At the ML-r2SCAN+rVV10 level, non-crystalline La0.52Sc0.48O1.5 (remark: a learned potential made the glass) shows a dens. of 5.3 g/cm³.

At the ML-r2SCAN+rVV10 level, non-crystalline Hf0.65Si0.2Al0.15O1.925 (remark: a learned potential made the glass) shows a dens. of 7.2 g/cm³.